{"compound": "a-Si0.61Ba0.26Zr0.13OxNy (N/(N+O) = 0.14)", "method": "ML-r2SCAN+rVV10", "remark": "a learned potential made the glass", "formation energy relative to the pure elements [eV/atom]": -2.9}
{"compound": "a-Sb23Se36Te41", "method": "ML-r2SCAN+rVV10", "remark": "a learned potential made the glass", "formation energy relative to the pure elements [eV/atom]": 0.0}